Estimates, from a fitted model

For each compound: ML-estimated volume per atom [Å³]; ML-estimated hardness H [GPa]; ML-estimated Young modulus [GPa]; ML-estimated melting point [K]
CePrI4 (C2/c) 38, 1.1, 26, 1100
Li4Zn2N6O13 11.2, 1.3, 45, 590
Li2Zn2O3 10.3, 4.7, 130, 1500
HfScSe (P4/nmm) 20, 5.0, 140, 2100
AgCr1.7Ti0.3Se4 21, 2.6, 53, 1300
BaAgSn2 29, 1.8, 59, 1100
SrNbSn 28, 2.9, 79, 1700
RbAuBr4O12 16.3, 1.9, 29, 500
RbHo3V2Te2O14 15.1, 5.1, 90, 1500
Yb6Nb8O49 15.4, 5.0, 66, 1100
GaH4N (Pbcm) 10.8, 1.5, 22, 400
PbBiS2Cl 26, 0.68, 47, 960
ErB3C15N9F15 15.1, 2.3, 14, 480
AlS2NF4 (Pnma) 16.4, 2.0, 28, 430
La0.77Sc0.23H3 10.5, 5.0, 110, 1300
Gd4CdC3NCl2 (P-1) 19.0, 4.5, 90, 1500
SbCuMo4O7 12.2, 9, 170, 1600
AlCr3 12.6, 9, 230, 1900
K2MgInF7 14.6, 2.1, 73, 1300
Eu2ZnSi2S6O 22, 3.1, 66, 1400
SnMnPd 19.5, 2.8, 74, 1200
RbCaMgH4 16.0, 2.7, 51, 890
Ru0.5Mo0.5 (P6_3/mmc) 14.4, 4.3, 310, 2300
Ca4Cu5Se3O18 13.0, 4.5, 90, 1400
Ca2ZnC2O7 (P-42_1m) 11.8, 3.9, 80, 1300
CuBiCl2O 18.9, 1.3, 54, 840
LiNa4CN3 13.5, 2.1, 50, 940
Lu2AlSn2 23, 3.5, 100, 1500
ScNiB3.92Se0.08 9.0, 22, 350, 2000
Pt5V2Ge5 15.6, 5.3, 150, 1200
Pr3WO6Br3 16.9, 4.2, 110, 1700
ZrPt0.6Ge0.4 (Pm-3m) 18.3, 9, 200, 2100